Estimated by a model fitted to DFT

ML-estimated HSE06 gives a B_Hf-Mg_Hf pair in m-hafnium(IV) oxide an E_bind (B_Hf⁻ + Mg_Hf⁰ ⇌ (B_Hf-Mg_Hf)⁻, positive means attraction) of 1.28 eV. ML-estimated HSE06 gives a Mo_Ga-Zn_Ga pair in beta-gallium sesquioxide in C2/m, #12 an E_bind (EF at midgap, positive means attraction) of 0.9 eV. ML-HSE06 gives a Re_In-Na_i pair in indium gallium zinc oxide in P2/m, #10 (an ordered alloy) an E_bind (neutral pair from neutral constituents, positive means attraction) of 0.16 eV. ML-estimated HSE06 gives B on In's site next to Si on In's site in zinc-blende InP in F-43m an E_bind (EF at the CBM, positive means attraction) of -0.09 eV. surrogate HSE06 predicts that a Zr_W-V_S pair in tungstenite (tungsten(IV) sulfide) in P63/mmc, #194 has an E_bind (neutral pair from neutral constituents, positive means attraction) of 0.39 eV. surrogate HSE06 gives a vacancy of Mg next to interstitial C in MgO in Fm-3m an E_bind (V_Mg²⁻ + C_i⁻ ⇌ (V_Mg-C_i)³⁻, positive means attraction) of 0 eV. ML-estimated HSE06 gives a F_i-O_i pair in α-quartz silicon(IV) oxide in P3221, #154 an E_bind (F_i⁻ + O_i⁰ ⇌ (F_i-O_i)⁻, positive means attraction) of 0.91 eV. ML-estimated HSE06 gives Ta on Zn's site next to Ta on Zn's site in ZnTe in F-43m an E_bind (Ta_Zn⁰ + Ta_Zn⁰ ⇌ (Ta_Zn-Ta_Zn)⁰, positive means attraction) of 0.59 eV. surrogate HSE06 predicts that La on Al's site next to Re on Al's site in theta-Al2O3 in C2/m has an E_bind (neutral pair from neutral constituents, positive means attraction) of 0.27 eV. ML-HSE06 gives a Si_Ti-Co_i pair in rutile (titanium(IV) oxide) an E_bind (Si_Ti⁰ + Co_i⁰ ⇌ (Si_Ti-Co_i)⁰, positive means attraction) of 0.28 eV. ML-HSE06 gives a Ge_Si-Zn_Si pair in 4H-carborundum an E_bind (neutral pair from neutral constituents, positive means attraction) of -0.05 eV. ML-estimated HSE06 predicts that a C_Si-Co_i pair in elemental silicon has an E_bind (C_Si⁰ + Co_i⁺ ⇌ (C_Si-Co_i)⁺, positive means attraction) of -0.11 eV.